Output of a DFT surrogate for real and hypothetical materials (not calculations)

With ML-r2SCAN, we obtain for PuMnB₄O₁₀ in C2/c a vibrational Helmholtz energy A_vib at 600 K of 30 meV/atom. With ML-r2SCAN, we obtain for Mg2ZnMoO6 in R3 a vibrational Helmholtz energy A_vib at 600 K of -35 meV/atom. Calculations on Ga₃PtN in Imm2 with ML-r2SCAN yield a vibrational Helmholtz energy A_vib at 600 K of -135 meV/atom. Calculations on Ba₂TiTe₂Se₂ in P2₁/m with ML-r2SCAN+rVV10 yield a vibrational Helmholtz energy A_vib at 600 K of -226 meV/atom. Calculations on AgZn2AlS4 in I-42m with ML-r2SCAN yield a vibrational Helmholtz energy A_vib at 600 K of -129 meV/atom. With ML-r2SCAN, we obtain for Hf₃O in R32 a vibrational Helmholtz energy A_vib at 600 K of -138 meV/atom. With ML-r2SCAN, we obtain for Sr₂ZnO₃ in C2/c a vibrational Helmholtz energy A_vib at 600 K of -103 meV/atom. With ML-r2SCAN, we obtain for CaGd₂RhO₆ in P2₁/c a vibrational Helmholtz energy A_vib at 600 K of -67 meV/atom. Calculations on Na6Mg8S11 in P-1 with ML-r2SCAN yield a vibrational Helmholtz energy A_vib at 600 K of -124 meV/atom. With ML-r2SCAN, we obtain for In₂HfO₅ in Pnma a vibrational Helmholtz energy A_vib at 600 K of -70 meV/atom. Calculations on CsSn in P-43n with ML-r2SCAN yield a vibrational Helmholtz energy A_vib at 600 K of -309 meV/atom. With ML-r2SCAN, we obtain for Tm₂O₂(GeN₂) in P-3m1 a vibrational Helmholtz energy A_vib at 600 K of -52 meV/atom.